{"formula": "ZrHf3In2C2 (zirconium hafnium indium carbide)", "sg": "P3m1", "xc": "ML-r2SCAN", "mean sound speed [km s⁻¹]": 3.4}
{"formula": "Zr3MnSi2", "sg": "Pnma", "xc": "ML-r2SCAN", "mean sound speed [km s⁻¹]": 4.1}
{"formula": "PbTeO3", "sg": "P21/m", "xc": "ML-r2SCAN", "mean sound speed [km s⁻¹]": 1.8}
{"formula": "TaPd6Au intermetallic", "sg": "P4/mmm", "xc": "ML-r2SCAN", "mean sound speed [km s⁻¹]": 2.5}
{"formula": "Th3B2C3", "sg": "P2/m", "xc": "ML-r2SCAN", "mean sound speed [km s⁻¹]": 3.2}
{"formula": "Sr3ScGa7Ni6As3", "sg": "P-3m1", "xc": "ML-r2SCAN", "mean sound speed [km s⁻¹]": 2.8}
{"formula": "Ba4Al4Ga3Pd4Pt4", "sg": "P-4m2", "xc": "ML-r2SCAN", "mean sound speed [km s⁻¹]": 1.6}
{"formula": "ZnRuPd", "sg": "Ima2", "xc": "ML-r2SCAN", "mean sound speed [km s⁻¹]": 2.9}
{"formula": "LaVTe (lanthanum vanadium telluride)", "sg": "P63/mmc", "xc": "ML-r2SCAN", "mean sound speed [km s⁻¹]": 2.6}
{"formula": "SrPd4Au", "sg": "Cmmm", "xc": "ML-r2SCAN", "mean sound speed [km s⁻¹]": 2.4}
{"formula": "Ti2Hf4N2O", "sg": "P-6m2", "xc": "ML-r2SCAN", "mean sound speed [km s⁻¹]": 3.5}
{"formula": "La4Pt3Sn intermetallic", "sg": "Pmm2", "xc": "ML-r2SCAN", "mean sound speed [km s⁻¹]": 1.7}
{"formula": "Zr9SnO20 (zirconium tin oxide)", "sg": "C2/m", "xc": "ML-r2SCAN", "mean sound speed [km s⁻¹]": 4.3}
{"formula": "NiZn12 intermetallic", "sg": "I4/mmm", "xc": "ML-r2SCAN", "mean sound speed [km s⁻¹]": 2.6}
{"formula": "ZrSc4RuRh2", "sg": "P-6m2", "xc": "ML-r2SCAN", "mean sound speed [km s⁻¹]": 2.7}
{"formula": "YMgAu2Ga2 intermetallic", "sg": "P-3m1", "xc": "ML-r2SCAN", "mean sound speed [km s⁻¹]": 2.3}
{"formula": "SrS12 (strontium sulfide)", "sg": "I4/mmm", "xc": "ML-r2SCAN", "mean sound speed [km s⁻¹]": 2.0}
{"formula": "BaZn2V2O8 (barium zinc vanadium oxide)", "sg": "I41/acd", "xc": "ML-r2SCAN", "mean sound speed [km s⁻¹]": 3.3}
{"formula": "Pd5BSe", "sg": "P4/mmm", "xc": "ML-r2SCAN", "mean sound speed [km s⁻¹]": 2.2}
{"formula": "Ag2Sr2Sb2Te", "sg": "P-1", "xc": "ML-r²SCAN+rVV10", "mean sound speed [km s⁻¹]": 2.1}
{"formula": "Mg3Rh4Au", "sg": "P4/mmm", "xc": "ML-r2SCAN", "mean sound speed [km s⁻¹]": 2.9}
{"formula": "Ti3PdNi2In2Al", "sg": "Amm2", "xc": "ML-r2SCAN", "mean sound speed [km s⁻¹]": 3.4}
{"formula": "Ca5Ge2P6", "sg": "Pbam", "xc": "ML-r2SCAN", "mean sound speed [km s⁻¹]": 3.7}
{"formula": "HgCdS2 (mercury cadmium sulfide)", "sg": "Cm", "xc": "ML-r2SCAN", "mean sound speed [km s⁻¹]": 1.7}